Estimates for ideal, clean interfaces

Cu3Al(100) on CoPt(001)
functional: surrogate r²SCAN+rVV10
work of separation: 3.8 J/m²

Pd(110) on Cu(100)
functional: surrogate r²SCAN+rVV10
work of separation: 3.41 J/m²

ZrTe(10-11) on Ta2C(01-11)
functional: surrogate r²SCAN+rVV10
work of separation: 2.69 J/m²

Zr3Te(100) on CaHBr(001)
functional: surrogate r²SCAN+rVV10
remark: this method failed a lab check: work of separation
work of separation: 0.49 J/m²

SrPd5(0001) on Ir(100)
functional: surrogate r²SCAN+rVV10
work of separation: 4.7 J/m²

Hf3Ge(100) on La2Sn2O7(100)
functional: surrogate r²SCAN+rVV10
remark: this method failed a lab check: work of separation
work of separation: 3.24 J/m²

Ti2GaN(0001) on hexagonal Si3N4(10-10)
functional: surrogate r²SCAN+rVV10
remark: this method failed a lab check: work of separation
work of separation: 4.18 J/m²

Pt2Si(100) on ZnGa2O4(100)
functional: surrogate r²SCAN+rVV10
remark: this method failed a lab check: work of separation
work of separation: 1.66 J/m²

NaMgF3(001) on La2Zr2O7(110)
functional: surrogate r²SCAN+rVV10
work of separation: 0.62 J/m²

YIr2(100) on Nb3Au(111)
functional: surrogate r²SCAN+rVV10
work of separation: 4.55 J/m²

Rb3AuO(110) on RbLaSe2(10-14)
functional: surrogate r²SCAN+rVV10
work of separation: 0.57 J/m²

Ti2InN(0001) on Ni2Ge(001)
functional: surrogate r²SCAN+rVV10
work of separation: 5.08 J/m²